These calculated values have been blurred a little, so none is exact

At the approximate HSE06 level, Y on Zr's site next to interstitial H in ZrSiO4 (I41/amd) shows a complex binding energy (neutral defects, energy cost of separating the pair) of 5.65 eV. According to approximate HSE06, the In–vacancy pair in germanium has a complex binding energy ((In_Ge–V_Ge)⁻² from In_Ge⁻¹ + V_Ge⁻¹, energy cost of separating the pair) of 1.79 eV. According to approximate HSE06, W on Hf's site next to interstitial H in monoclinic HfO2 (P21/c) has a complex binding energy ((W_Hf–H_i)⁻¹ from W_Hf⁰ + H_i⁻¹, energy cost of separating the pair) of 0.17 eV. At the approximate HSE06 level, an Ag atom occupying a Zn lattice site adjacent to a Ga atom occupying a Zn lattice site in zinc oxide shows a complex binding energy (neutral defects, energy cost of separating the pair) of 2.39 eV. According to approximate HSE06, B on Si's site next to Mg on Si's site in 4H-SiC (P63mc) (remark: B_Si–Mg_Si can rearrange into a lower defect) has a complex binding energy ((B_Si–Mg_Si)⁰ from B_Si⁻¹ + Mg_Si⁺¹, energy cost of separating the pair) of 0.33 eV. According to approximate HSE06, an Al atom occupying a Zr lattice site adjacent to an O vacancy in monoclinic ordered Hf0.5Zr0.5O2 (Pc) (long-range-ordered alloy) has a complex binding energy ((Al_Zr–V_O)⁻³ from Al_Zr⁻¹ + V_O⁻², energy cost of separating the pair) of 0.16 eV. According to approximate HSE06, a F atom occupying an O lattice site adjacent to interstitial H in rutile tin dioxide (P42/mnm) has a complex binding energy (neutral defects, energy cost of separating the pair) of -0.34 eV. At the approximate HSE06 level, a Si atom occupying a Ga lattice site adjacent to an O vacancy in monoclinic gallium(III) oxide shows a complex binding energy (neutral defects, energy cost of separating the pair) of -1.7 eV. According to approximate HSE06, a Nb atom occupying a Zr lattice site adjacent to an O vacancy in baddeleyite (zirconium dioxide) has a complex binding energy (neutral defects, energy cost of separating the pair) of 0.5 eV. According to approximate HSE06, a P atom occupying a Si lattice site adjacent to a P atom occupying a Si lattice site in sinoite (disilicon dinitride oxide) has a complex binding energy ((P_Si–P_Si)⁻² from P_Si⁻¹ + P_Si⁻¹, energy cost of separating the pair) of -0.2 eV. According to approximate HSE06, a Hf atom occupying an Al lattice site adjacent to an Y atom occupying an Al lattice site in alpha-aluminum oxide has a complex binding energy ((Hf_Al–Y_Al)⁻¹ from Hf_Al⁻¹ + Y_Al⁰, energy cost of separating the pair) of 0.26 eV. At the approximate HSE06 level, Be at a substitutional site adjacent to Si at a substitutional site in cubic carbon (Fd-3m) shows a complex binding energy ((Be_C–Si_C)⁻¹ from Be_C⁻¹ + Si_C⁰, energy cost of separating the pair) of 0.03 eV.